Estimated by a model fitted to DFT

[ML-estimated HSE06] tetragonal SrTiO3, C_i-C_i pair (remark: shallow levels aren't counted): +2/0 charge-state transition energy above the VBM = 2.57 eV